ML-HSE06+D3 predicts that monoclinic MgB₂C₄ (C2/c, #15) has a formation energy of -0.1 eV per atom.

ML-r2SCAN+rVV10 gives 1L PtTe₂/AuIn₂(111) a work of separation without relaxation of 0.6 J/m².

ML-r²SCAN predicts that trigonal Ti₁₀Sn₆B(112̄1) (P3̄1m, #162) has an E_surf of 1.6 J/m².

ML-r²SCAN gives monoclinic La₂Ag₃As₃S₂O₁₀ (P2₁, #4) a formation energy of -1.7 eV per atom.

ML-r2SCAN+rVV10 gives Co₂FeAl(110) on an AgGaS₂(101) substrate (remark: this method failed a lab check) a work of separation (WoS) of 1.8 J/m².

ML-HSE06 + spin-orbit coupling gives the junction between Cd₀.₆₂₅Zn₀.₃₇₅Se and Ga₀.₈₇₅Al₀.₁₂₅As, (001) orientation, at the in-plane lattice constant of Al₀.₂₅Ga₀.₇₅As (remark: this method failed a lab check) a conduction band discontinuity ΔE_c (positive if higher in Al₀.₁₂₅Ga₀.₈₇₅As) of 0.5 eV.

an ML model of the study of a defect (r2SCAN+rVV10, against HSE06's band edges) gives uranium incorporated on the silver sublattice (U_Ag) in tetragonal AgCdBeAlS₄ (I4̄, #82) (remark: further charges may be stable) a defect formation energy for a midgap Fermi level, minimized over the allowed atomic chemical potentials of 2.5 eV.

ML-r²SCAN gives CuCdAuSiSe4 (I-4m2) an estimated bandgap of 0.4 eV.

ML-PBEsol+U gives monoclinic Ra₂Sr₂IrO₆ (P2₁/m, #11) a static dielectric constant ε_0 of 20.

ML-HSE06 + spin-orbit coupling gives MgS0.4375Te0.5625/InP on GaSb(110) (remark: this method failed a lab check) a conduction band discontinuity ΔE_c (positive if higher in InP) of -1.3 eV.

ML-HSE06 + spin-orbit coupling predicts that the junction between In₀.₃₁₂₅Al₀.₃₁₂₅Ga₀.₃₇₅Sb and Al₀.₃₇₅In₀.₆₂₅Sb, (001) orientation, at the in-plane lattice constant of GaSb (remark: this method failed a lab check) has a conduction band discontinuity ΔE_c (positive if higher in In₀.₆₂₅Al₀.₃₇₅Sb) of 0.0 eV.

ML-r²SCAN predicts that tetragonal ScTi₂C₂N (I4/mmm, #139) has an estimated bandgap of 0.0 eV.

ML-r2SCAN with HSE06 band edges predicts that fluorine incorporated on the oxygen sublattice (F_O) in monoclinic Bi₄Ti₃O₁₂ (at the defect's most favorable μ limit) (remark: further charges may be stable) has a defect formation enthalpy with the Fermi energy at midgap of -0.3 eV.

ML-r²SCAN predicts that the neutral zinc vacancy (V_Zn) in tetragonal LaTi₅Zn₄ (P4/mmm, #123) (Zn-rich growth conditions) has an energy of formation of 1.8 eV.

ML-r²SCAN gives monoclinic Ni₆RuZn(201̄) (C2, #5) a work function Φ of 4.8 eV.

ML-r2SCAN+rVV10 gives the (100) surface of MnRuP8F24 (Cmm2) an E_surf of 0.1 J/m².

ML-r2SCAN+rVV10 predicts that PuMo6Se8 (R-3) has an estimated bandgap of 0.0 eV.

ML-HSE06 gives Sr on Ag's site in AgCuHgSiSe4 (I-4) (remark: further charges may be stable) a (+1/0) CTL above the VBM of 0.8 eV.

ML-r2SCAN with HSE06 band edges predicts that ZnSe(001) contacted by TiAl₂ (remark: this method failed a lab check) has an n-type SBH of 0.9 eV.

ML-r2SCAN+rVV10 with HSE06 band edges gives an Ac(100)/SiC(110) (F4̄3m) stack (remark: this method failed a lab check) an n-type SBH of 0.8 eV.

ML-r²SCAN gives the (21-30) surface of MgCa3O4 (P63mc) an E_surf of 1.0 J/m².

ML-r²SCAN predicts that melt-quenched amorphous Ge–Ta–La–Si–O (13.7 at.% Ge, 11.1 at.% Ta, 6.2 at.% La, 1.6 at.% Si and 67.5 at.% O) (remark: a learned potential made the glass) has an ε_s of 13.

an ML model of the study of adsorption in HSE06+D4 (starting from r2SCAN's structures) gives rhombohedral LiVO₃(112̄0) (R3c, #161) a ΔE_ads(OH) at the HSE06-D4 level of 1.5 eV.

ML-HSE06+D3 gives trigonal AgMgSiTe₃ (P3̄1m, #162) a formation energy of -0.4 eV per atom.

ML-r2SCAN+rVV10 with HSE06 band edges predicts that a Pd(100)/GaBO₃(101̄4) stack (remark: this method failed a lab check) has an n-type SBH of 2.4 eV.

ML-r²SCAN predicts that orthorhombic Cu₃Sn₅(001) (Cmcm, #63) has an E_surf of 0.5 J/m².

ML-r2SCAN+rVV10 gives RuO₂(100) on a Rb₂S₃(010) substrate (remark: this method failed a lab check) a work of separation (WoS) of 0.9 J/m².

an ML model of a dielectric-dependent hybrid + spin-orbit coupling predicts that β-Al0.25In0.25Ga1.5O3/β-Al1.25In0.5Ga0.25O3 on β-Al0.25In0.25Ga1.5O3(010) (remark: this method failed a lab check) has a valence band discontinuity ΔE_v (positive if higher in β-Al₀.₂₅In₀.₂₅Ga₁.₅O₃) of 0.2 eV.

ML-r²SCAN gives Mg3Si on amorphous ZrO2 (remark: a learned potential made the glass) an ideal work of separation with unrelaxed surfaces of 2.2 J/m².

ML-r²SCAN gives monoclinic ordered Ag₂Ga₀.₅Al₀.₅Ge (Pm, #6) a formation energy of 0.1 eV per atom.

ML-r²SCAN predicts that Sc4SnC2S (P-6m2) has an estimated bandgap of 0.0 eV.

ML-r²SCAN gives cubic Y₃InO (Pm3̄m, #221) (remark: without LO-TO splitting) a top zone-centre optical mode of 366 cm^-1.